Estimates, from a fitted model

For each compound: ML-estimated Young's modulus E [GPa]; ML-estimated thermal conductivity λ [W m⁻¹ K⁻¹]; ML-estimated highest phonon frequency [cm-1]; ML-estimated melting point [K]
Sr(RbO)$_{2}$ 48 1.6 298 1280
Hf$_{0.42}$Nb$_{0.58}$B$_{2}$ 543 90 827 3327
Tm$_{2}$Fe$_{12}$P$_{7}$ 230 3.2 468 1615
Ti3Pt4Sb4 140 6.3 245 1532
BiH9Pd3 48 17 1868 620
Bi0.14Ni0.86 160 22 266 1353
Tm$_{0.816}$In$_{0.144}$Te 64 3.9 164 1791
AsBr3F6 14 1.1 701 302
Ni3B2 260 26 685 1431
Fe$_{3.8}$Ge$_{0.2}$N$_{0.86}$ 130 9 598 1308
AgInSe$_{3}$Zn 49 0.9 237 1227
Ti$_{6}$AlSiC$_{3.96}$N$_{0.04}$ 320 27 688 2506
Ti$_{0.9}$Ru$_{0.1}$C 450 24 702 2873
B$_{4}$NbTb 460 55 818 2843
Sb$_{5}$AsO$_{10}$ 50 1.6 819 915
Eu3Sn2P4 75 1.7 301 1398